Machine-learning estimates, not calculations

According to ML-predicted HSE06, the H_i-Li_i pair in monoclinic HfO2 has a binding energy, neutral complex from neutral partners of 3.36 eV.